Calculated results with some random noise added

[approximate HSE06] monoclinic HfO2, 1NN complex of C at a site normally held by O with a vacancy on the O sublattice: binding energy associated with C_O(-2) + v_O(+2) → C_O–v_O(0) = 2.56 eV